Surrogate-model predictions

| Formula | Theory | Remark | W_sep [J/m2] |
|---|---|---|---|
| LaSn3(100) on TmN(100) | surrogate r²SCAN+rVV10 | this method failed a lab check: work of separation | 1.56 |
| P4/mmm MnGa(001) on C2/m Gd3BiO3(100) | surrogate r²SCAN+rVV10 | this method failed a lab check: work of separation | 2.22 |
| Fm-3m BaS(100) on Pa-3 ZnSe2(100) | surrogate r²SCAN+rVV10 | - | 0.46 |
| Pna21 CdP2(100) on Pm-3m CsAu(100) | surrogate r²SCAN+rVV10 | - | 0.72 |
| MnIr(110) on CoSn2(100) | surrogate r²SCAN+rVV10 | - | 2.79 |
| SrPd5(0001) on La10Si8O3(10-10) | surrogate r²SCAN+rVV10 | - | 3.72 |
| CaCd2Sb2(0001) on rhombohedral BaTiO3(11-20) | surrogate r²SCAN+rVV10 | - | 0.7 |
| Mo(111) on Ni3Si(111) | surrogate r²SCAN+rVV10 | - | 4.08 |
| Pm-3m KZnF3(110) on Fm-3m K2Te(110) | surrogate r²SCAN+rVV10 | - | 0.74 |
| film of Ni(111) on V-terminated A15-type V3Si(001) | surrogate r²SCAN+rVV10 | this method has passed no lab check, and failed one on pairs that react | 4.31 |
| HfB12(110) on TiSi2(010) [Cmcm] | surrogate r²SCAN+rVV10 | - | 4.25 |
| monoclinic Al2O3(100) on BaO(100) | surrogate r²SCAN+rVV10 | - | 0.91 |
| Au(100) on TiSi2(010) [Cmcm] | surrogate r²SCAN+rVV10 | - | 2.85 |
| NiMnSb(100) on K(100) | surrogate r²SCAN+rVV10 | - | 1.17 |
| Pm-3n Nb3Sn(100) on P6/mmm NdGa2(0001) | surrogate r²SCAN+rVV10 | - | 3.06 |
| LaH2(110) on Fe(111) | surrogate r²SCAN+rVV10 | - | 1.97 |